cubic Ba2MgWO6(100) deposited on rhombohedral GeTe(11-20); ML-r²SCAN+rVV10 (remark: this method failed a lab check); work of separation: 0.67 J m-2
C2/m TaAs2(10-1) on R-3m NaScO2(10-14); ML-r²SCAN+rVV10 (remark: this method failed a lab check); work of separation: 0.52 J m-2
orthorhombic Cu3Al(001) deposited on triclinic In4Sn3O12(001); ML-r²SCAN+rVV10 (remark: this method failed a lab check); work of separation: 2.05 J m-2
cubic Nb(100) deposited on cubic TbAs(100); ML-r²SCAN+rVV10 (remark: this method failed a lab check); work of separation: 2.27 J m-2
Cmcm Gd3NbO7(100) on I-42d CuInSe2(101); ML-r²SCAN+rVV10 (remark: this method failed a lab check); work of separation: 1.26 J m-2
tetragonal Mo2B(211) deposited on hexagonal Na3As(0001); ML-r²SCAN+rVV10 (remark: this method failed a lab check); work of separation: 1.18 J m-2
I-4 Cu2ZnSnS4(001) on I4/mmm In(101); ML-r²SCAN+rVV10 (remark: this method failed a lab check); work of separation: 1.11 J m-2
cubic NaCl(100) deposited on cubic InSb(100); ML-r²SCAN+rVV10 (remark: this method failed a lab check); work of separation: 0.24 J m-2
orthorhombic Ca3Ti2O7(100) deposited on monoclinic Nb2O5(111); ML-r²SCAN+rVV10 (remark: this method failed a lab check); work of separation: 1.31 J m-2
tetragonal MoSi2(001) deposited on cubic CuS2(100); ML-r²SCAN+rVV10 (remark: this method failed a lab check); work of separation: 1.66 J m-2
cubic TiC(100) deposited on monoclinic Cu2SiSe3(010); ML-r²SCAN+rVV10 (remark: this method failed a lab check); work of separation: 1.08 J m-2
cubic Mg2Sn(111) deposited on cubic Ge(100); ML-r²SCAN+rVV10 (remark: this method failed a lab check); work of separation: 1.12 J m-2